# Neural-network predictions for possibly hypothetical materials (not calculations)

Zn4Cu8La (space group I4/mmm, No. 139) | ML-r²SCAN | predicted band gap: 0.00 eV
NiSc2Sb (space group P21/m, No. 11) | ML-r²SCAN | predicted band gap: 0.00 eV